Machine-learning estimates for known or invented materials

Within ML-HSE06, a Ca-on-Se antisite defect in Ca3Te2Se (Immm) (remark: further charges may be stable) is found to have a (0/-1) level relative to the valence band maximum of 2.34 eV.
Mg3La4O9 (P4/mmm) was studied in ML-r²SCAN, where its hole mass equals 1.82 m0.
Im-3m Fe(110) on I-42d AgGaS2(110) was studied in ML-r2SCAN+rVV10 with HSE06 band edges (remark: this method failed a lab check), where its electron barrier height equals 0.36 eV.
Within ML-r²SCAN, AgPSe (Pnma) is found to have a bulk elastic modulus of 56 GPa.
Zr2Pd on F-terminated diamond(111) was studied in ML-r2SCAN with HSE06 band edges (remark: this method failed a lab check), where its electron barrier height equals 0.47 eV.
Within ML-r²SCAN, the (10-10) CoWC2 surface (P6_222) is found to have a γ_surf of 2.34 J m-2.
the junction between AlxGa1−xN (x = 0.625) and In0.3125Al0.5625Ga0.125N, coherently strained to (0001)-oriented GaN was studied in ML-HSE06 with spin–orbit coupling (remark: this method failed a lab check), where its valence band offset (Al0.625Ga0.375N relative to In0.3125Al0.5625Ga0.125N) equals -0.42 eV.
Within ML-r2SCAN+rVV10 with HSE06 band edges, the cubic SrF2 (111)/tetragonal MgSiAs2 (001) heterojunction is found to have a valence band offset (SrF2 relative to MgSiAs2) of -5.24 eV.
Fr4HCl2F (P2/m) was studied in ML-HSE06, where its predicted VBM–CBM gap equals 4.01 eV.
Within ML-r²SCAN, the (010) surface of Ba3Te4S11 (Aea2) (from the bulk band edges) is found to have a VBM depth below vacuum of 5.23 eV.
LaHfNbB6 (P63/mmc) was studied in ML-r²SCAN, where its bulk resistivity at room temperature equals 11.5 uOhm cm.
The (310) surface of Sc3SeB (Pm-3m) was studied in ML-PBEsol, where its E_vac − E_F equals 3.14 eV.
Within ML-r²SCAN, the (100) surface of CoRuBe2 (Fm-3m) is found to have a r²SCAN ΔE_ads(O) of -1.36 eV.
Within ML-r2SCAN+rVV10, the (001) surface of Ag3TaS4 (Pnma) is found to have a γ_surf of 0.31 J m-2.
Within ML-HSE06, Sr2Zn2SnSO9 (R3) is found to have a high-frequency relative permittivity of 3.27.
Within ML-r²SCAN, the V3Si/ZnS (110) metal-semiconductor junction is found to have an interface energy of 0.80 J m-2.